Estimated by a model fitted to DFT

At the ML-estimated r2SCAN+rVV10 level, the BaO (100)/AlInN2 (100) [wurtzite (11-20)] interface shows a work of separation of 2.13 J/m².

At the ML-estimated r2SCAN+rVV10 level, Pm-3m CoAl(110) on I41/a BaWO4(101) (remark: this method failed a lab check: work of separation) shows a work of separation of 0.43 J/m².